- RbYS2 (10-14) covered by lithium arsenide (10-10): ML-r²SCAN+rVV10 with HSE06 band edges valence band step from RbYS2 to Li3As 1.98 eV
- Fm-3m BaF2(111) on Pnnm FeAs2(010), fit 3: ML-r²SCAN+rVV10 with HSE06 band edges valence band step from FeAs2 to BaF2 -4.27 eV
- strontium metavanadate (100) covered by iron(II) fluoride (001): ML-r²SCAN+rVV10 with HSE06 band edges valence band step from SrV2O6 to FeF2 2.48 eV
- tin dioxide (100) covered by bismuth oxybromide (001), lattice match 2: ML-r²SCAN+rVV10 with HSE06 band edges valence band step from SnO2 to BiOBr 1.12 eV
- strontium disulfide (100) covered by sodium iodide (100), lattice match 4: ML-r²SCAN+rVV10 with HSE06 band edges valence band step from SrS2 to NaI -1.73 eV
- AlGaAs2 (100) [zincblende (110)] covered by barium selenide (100): ML-r²SCAN+rVV10 with HSE06 band edges valence band step from AlGaAs2 to BaSe -0.93 eV
- lanthanum yttrium oxide (001) covered by strontium disulfide (112): ML-r²SCAN+rVV10 with HSE06 band edges valence band step from LaYO3 to SrS2 1.83 eV
- Pnma LaFeO3(100) on Pm-3m CsPbF3(110): ML-r²SCAN+rVV10 with HSE06 band edges valence band step from CsPbF3 to LaFeO3 -0.80 eV
- Pm-3m BaSnO3(100) on Pnma Sb2Se3(101): ML-r²SCAN+rVV10 with HSE06 band edges valence band step from Sb2Se3 to BaSnO3 -1.70 eV
- lead sulfide (100) covered by gallium arsenide (110): ML-r²SCAN+rVV10 with HSE06 band edges valence band step from PbS to GaAs 0.10 eV
- sodium selenide (111) covered by gold(I) iodide (001), lattice match 2: ML-r²SCAN+rVV10 with HSE06 band edges valence band step from Na2Se to AuI -0.36 eV
- arsenic triiodide (10-11) [R-3] covered by indium nitride (11-20), lattice match 2: ML-r²SCAN+rVV10 with HSE06 band edges valence band step from AsI3 to InN 0.04 eV
- InGaN2 (010) [wurtzite (10-10)] covered by strontium chloride (111): ML-r²SCAN+rVV10 with HSE06 band edges valence band step from InGaN2 to SrCl2 -2.23 eV
- hexagonal molybdenum disulfide (0001) covered by lithium chloride (100): ML-r²SCAN+rVV10 with HSE06 band edges valence band step from MoS2 to LiCl -2.20 eV
- P21/c Ba2TiO4(001) on R-3m NaN3(01-12): ML-r²SCAN+rVV10 with HSE06 band edges valence band step from NaN3 to Ba2TiO4 -0.01 eV
- magnesium selenide (100) covered by CaPtO3 (010): ML-r²SCAN+rVV10 with HSE06 band edges valence band step from MgSe to CaPtO3 -0.83 eV
- magnesium pyrovanadate (001) covered by RbO (001): ML-r²SCAN+rVV10 with HSE06 band edges valence band step from Mg2V2O7 to RbO 2.91 eV
- lead telluride (100) covered by beryllium oxide (10-10): ML-r²SCAN+rVV10 with HSE06 band edges valence band step from PbTe to BeO -3.76 eV
- I-42m Cu2CdGeTe4(110) on I-42m Ag2ZnSnS4(001): ML-r²SCAN+rVV10 with HSE06 band edges valence band step from Ag2ZnSnS4 to Cu2CdGeTe4 0.53 eV
- F-43m CuI(110) on P63/mmc InSe(0001): ML-r²SCAN+rVV10 with HSE06 band edges valence band step from InSe to CuI 0.28 eV
- ruthenium diarsenide (010) covered by magnesium silicide (110): ML-r²SCAN+rVV10 with HSE06 band edges valence band step from RuAs2 to Mg2Si 0.70 eV
- gallium arsenide (110) covered by palladium disulfide (001): ML-r²SCAN+rVV10 with HSE06 band edges valence band step from GaAs to PdS2 -0.10 eV
- Pnnm OsP2(101) on Pnma Bi2S3(100): ML-r²SCAN+rVV10 with HSE06 band edges valence band step from Bi2S3 to OsP2 1.02 eV
- sodium nitrate (10-11) covered by magnesium indium sulfide (100): ML-r²SCAN+rVV10 with HSE06 band edges valence band step from NaNO3 to MgIn2S4 1.40 eV
- magnesium germanium phosphide (100) covered by calcium oxide (100): ML-r²SCAN+rVV10 with HSE06 band edges valence band step from MgGeP2 to CaO -1.94 eV
- CaMg2Bi2 (0001) covered by aluminum arsenide (110): ML-r²SCAN+rVV10 with HSE06 band edges valence band step from CaMg2Bi2 to AlAs -1.38 eV
- Imma MgB7(001) on I41/amd ThSiO4(100): ML-r²SCAN+rVV10 with HSE06 band edges valence band step from ThSiO4 to MgB7 3.37 eV
- IGZO (11-20) covered by tin dioxide (100): ML-r²SCAN+rVV10 with HSE06 band edges valence band step from InGaZnO4 to SnO2 -0.91 eV
- Fm-3m SrF2(110) on R-3m RbPrSe2(0001), fit 3: ML-r²SCAN+rVV10 with HSE06 band edges (remark: 4f levels left out) valence band step from RbPrSe2 to SrF2 -5.27 eV
- Te3SeO8 (001) covered by aluminum antimonide (110): ML-r²SCAN+rVV10 with HSE06 band edges valence band step from Te3SeO8 to AlSb 2.73 eV
- rhombohedral alumina (01-12) covered by InGaAs2 (100) [zincblende (110)]: ML-r²SCAN+rVV10 with HSE06 band edges valence band step from Al2O3 to InGaAs2 3.72 eV
- NaScO2 (10-14) covered by BaAu2P4 (001): ML-r²SCAN+rVV10 with HSE06 band edges valence band step from NaScO2 to BaAu2P4 2.38 eV